Estimates for ideal, clean interfaces

Crystal; Method; Remark; Result
hexagonal Ti2AlC(0001) grown on trigonal IrGe4(0001); ML-predicted r2SCAN+rVV10; -; work per unit area to separate the interface into two free surfaces 4.24 J/m²
orthorhombic CuSe2(101) grown on cubic MgSe2(100); ML-predicted r2SCAN+rVV10; this method failed a lab check: work of separation; work per unit area to separate the interface into two free surfaces 0.72 J/m²
Ti(0001) on MoB(110) (α-MoB structure); ML-predicted r2SCAN+rVV10; this method has passed no lab check, and failed one on pairs that react; reversible work per unit area to separate the interface into two free surfaces 4.92 J/m²
P6/mmm YSi2(10-10) on Pnma BaH2(100); ML-predicted r2SCAN+rVV10; this method failed a lab check: work of separation; work per unit area to separate the interface into two free surfaces 0.95 J/m²